{"formula": "Y₂Mn₂Te₇", "sg": "Cm", "case": "Te vacancy (V_{Te}) diffusion, ion charge: -2, path: the easiest", "xc": "ML-HSE06 on a learned potential's paths", "migration energy [eV]": 0.70}
{"formula": "YIn₃O₆", "sg": "P2₁/m", "case": "migration of the Y interstitial, ion charge: 2, path: the easiest", "xc": "ML-r2SCAN on a learned potential's paths", "migration energy [eV]": 2.12}
{"formula": "ZnO", "sg": "P6̄2m", "case": "O vacancy (V_{O}) diffusion, path: the easiest", "xc": "ML-r2SCAN on a learned potential's paths", "migration energy [eV]": 1.32}
{"formula": "Ba₉Zr₁₀Ru₆O₂₇", "sg": "P31m", "case": "migration of the O interstitial, path: the easiest", "xc": "ML-r2SCAN on a learned potential's paths", "migration energy [eV]": 1.35}
{"formula": "Nd₃BeCrS₇", "sg": "P6₃", "case": "Cr vacancy (V_{Cr}) diffusion, ion charge: 1, path: the easiest", "xc": "ML-HSE06 on a learned potential's paths", "migration energy [eV]": 1.81}
{"formula": "AgGaS₂", "sg": "I4̄2d", "case": "Ag vacancy (V_{Ag}) diffusion, ion charge: 1, path: the easiest", "xc": "ML-HSE06 on a learned potential's paths", "migration energy [eV]": 0.53}
{"formula": "Ca₅(AuO₃)₃F", "sg": "Cm", "case": "Ca vacancy (V_{Ca}) diffusion, ion charge: 2, path: the easiest", "xc": "ML-HSE06 on a learned potential's paths", "migration energy [eV]": 0.94}
{"formula": "LiThIr₄", "sg": "F4̄3m", "case": "migration of the Th interstitial, path: the easiest", "xc": "ML-r2SCAN on a learned potential's paths", "migration energy [eV]": 1.23}
{"formula": "FeYO₃", "sg": "R3̄", "case": "O vacancy (V_{O}) diffusion, ion charge: -2, path: the easiest", "xc": "ML-HSE06 on a learned potential's paths", "migration energy [eV]": 0.71}
{"formula": "MgBeSn₂As₄", "sg": "P2₁2₁2", "case": "migration of the Mg interstitial, ion charge: 3, path: the easiest", "xc": "ML-HSE06 on a learned potential's paths", "migration energy [eV]": 0.68}
{"formula": "CaAgScS₃", "sg": "P2₁/m", "case": "Ca vacancy (V_{Ca}) diffusion, ion charge: 1, path: the easiest", "xc": "ML-HSE06 on a learned potential's paths", "migration energy [eV]": 1.08}
{"formula": "Sr₃Zr₂O₇", "sg": "Cmcm", "case": "O vacancy (V_{O}) diffusion, ion charge: -2, path: the easiest", "xc": "ML-r2SCAN on a learned potential's paths", "migration energy [eV]": 0.61}
{"formula": "AlGaP2", "sg": "I-42d", "case": "Al migration by the vacancy mechanism, charge: 2, path: the easiest", "xc": "ML-r2SCAN on a learned potential's paths", "migration energy [eV]": 1.77}
{"formula": "BaMn₃S₄", "sg": "I4̄2d", "case": "Mn vacancy (V_{Mn}) diffusion, ion charge: 2, path: the easiest", "xc": "ML-r2SCAN on a learned potential's paths", "migration energy [eV]": 0.90}
{"formula": "La13Gd3O24", "sg": "C2", "case": "O migration by the interstitial mechanism, charge: 2, path: the easiest", "xc": "ML-r2SCAN on a learned potential's paths", "migration energy [eV]": 1.14}
{"formula": "Na2SiTeO6", "sg": "R3", "case": "Si migration by the vacancy mechanism, charge: 2, path: the easiest", "xc": "ML-r2SCAN on a learned potential's paths", "migration energy [eV]": 2.46}
{"formula": "Cu₃AsS₃", "sg": "P2₁3", "case": "As vacancy (V_{As}) diffusion, ion charge: 2, path: the easiest", "xc": "ML-HSE06 on a learned potential's paths", "migration energy [eV]": 0.77}
{"formula": "Sr₂PbO₄", "sg": "I4/mmm", "case": "O vacancy (V_{O}) diffusion, ion charge: -2, path: the easiest", "xc": "ML-r2SCAN on a learned potential's paths", "migration energy [eV]": 0.53}
{"formula": "SrCu₂O₂", "sg": "I4₁/amd", "case": "migration of the Cu interstitial, ion charge: 1, path: the easiest", "xc": "ML-r2SCAN on a learned potential's paths", "migration energy [eV]": 0.04}
{"formula": "Dy2MgS4", "sg": "Cmc21", "case": "S migration by the vacancy mechanism, charge: -2, path: the easiest", "xc": "ML-HSE06 on a learned potential's paths", "migration energy [eV]": 1.18}
{"formula": "CaZrO3", "sg": "Pnma", "case": "O migration by the vacancy mechanism, charge: -2, path: the easiest", "xc": "ML-HSE06 on a learned potential's paths", "migration energy [eV]": 0.61}
{"formula": "Na₂InO₂F", "sg": "Pmmn", "case": "migration of the F interstitial, ion charge: 2, path: the easiest", "xc": "ML-r2SCAN on a learned potential's paths", "migration energy [eV]": 0.38}
{"formula": "VZn₂", "sg": "P6₃/mmc", "case": "Zn vacancy (v_{Zn}) diffusion, path: the easiest", "xc": "ML-r2SCAN on a learned potential's paths", "migration energy [eV]": 0.42}
{"formula": "Mn5Zn3Cd2Se6S4", "sg": "P-1", "case": "Zn migration by the interstitial mechanism, charge: 2, path: the easiest", "xc": "ML-HSE06 on a learned potential's paths", "migration energy [eV]": 0.61}